Surrogate-model predictions for possibly hypothetical materials.

| Compound | Space group | Functional | Transverse sound speed [km/s] |
|---|---|---|---|
| PbBi2F8 | I-4, no. 82 | ML-r²SCAN | 1.72 |
| Ti2Al5 | C2/m | ML-r²SCAN | 4.93 |
| BaCu4Bi12 | Im-3, no. 204 | ML-r2SCAN+rVV10 | 1.34 |
| SmSc3SiSe7 | R-3, no. 148 | ML-r²SCAN | 2.33 |
| Cs3Tb2F9 | R-3c, no. 167 | ML-r2SCAN+rVV10 | 1.57 |
| LaF3 | R-3m | ML-r²SCAN | 2.64 |
| TaSi | Cm, no. 8 | ML-r²SCAN | 3.20 |
| Se2Ir4ZnGe3 | P-4m2 | ML-r²SCAN | 2.01 |